Estimated by a model fitted to DFT

| crystal | symmetry | case | method | result |
|---|---|---|---|---|
| wurtzite ZnO | - | $\mathrm{Be_{Zn}}$–$\mathrm{Ca_{Zn}}$ | ML-HSE06 | binding energy (positive if they attract) (Be_Zn(0) + Ca_Zn(0) → Be_Zn–Ca_Zn(0)) 0.18 eV |
| diamond cubic Si | - | $\mathrm{Cu_{i}}$–$\mathrm{Li_{i}}$ | surrogate HSE06 | binding energy (positive if they attract) (Cu_i(0) + Li_i(+1) + e⁻ → Cu_i–Li_i(0)) 0.41 eV |
| 4H-SiC | - | $\mathrm{O_{C}}$–$\mathrm{S_{Si}}$ | surrogate HSE06 | binding energy (positive if they attract) (O_C(+1) + S_Si(+1) → O_C–S_Si(+2)) 2.16 eV |
| monoclinic HfO2 | P21/c | Si on Hf's site next to interstitial vanadium (V, which isn't a vacancy) | ML-estimated HSE06 | binding energy (positive if they attract) (Si_Hf(-1) + vanadium_i(-1) → Si_Hf–vanadium_i(-2)) 1.49 eV |
| β-Ga$_2$O$_3$ | C2/m | $\mathrm{Li_{Ga}}$–$\mathrm{P_{O}}$ | ML-HSE06 | binding energy (positive if they attract) (Li_Ga(-2) + P_O(+1) → Li_Ga–P_O(-1)) 1.18 eV |
| w-AlN | - | $\mathrm{Lu_{Al}}$–$\mathrm{Mn_{Al}}$ | estimated HSE06 | binding energy (positive if they attract) (Lu_Al(0) + Mn_Al(+1) → Lu_Al–Mn_Al(+1)) 0.19 eV |
| wurtzite GaN | P6$_3$mc | $\mathrm{F_{i}}$–$\mathrm{Li_{i}}$ | ML-predicted HSE06 | binding energy (positive if they attract) (F_i(-1) + Li_i(+1) → F_i–Li_i(0)) 0.91 eV |